Within ML-r2SCAN, the interface between Hf3Nb and a-SiO2 (remark: a learned potential made the glass; this method failed a lab check) is found to have an effective gate work function φm,eff of 3.73 eV.

the silver manganese gallium selenide Ag2MnGaSe4 [I-4] was studied in ML-HSE06, where its estimated band gap equals 0.00 eV.